crystal & symmetry & system & method & remark & result \\
\hline
Ga$_{0.5625}$In$_{0.4375}$As–Al$_{0.4375}$In$_{0.5625}$As heterointerface, strained to GaAs (001) & - & - & ML-HSE06 with spin–orbit coupling & this method failed a lab check & conduction band offset (In$_{0.5625}$Al$_{0.4375}$As relative to In$_{0.4375}$Ga$_{0.5625}$As) 0.38 eV \\
amorphous molybdenum-hydrogen (81 at.% Mo and 19 at.% H, 1.951 g/cm3) & - & - & ML-r2SCAN+rVV10 & a learned potential made the glass & energy of formation 0.36 eV per atom \\
monoclinic TmTiO$_3$Cl & C2/m & Tm vacancy diffusion, ion charge: 2, path: the easiest & ML-HSE06 on a learned potential's paths & - & migration barrier 2.26 eV \\
a-Y$_{0.8}$Hf$_{0.2}$O$_{0.97}$P$_{0.42}$ on top of 4H-SiC & - & - & ML-r2SCAN with hybrid band edges & a learned potential made the glass; this method failed a lab check & conduction band offset (barrier for electrons) -0.12 eV \\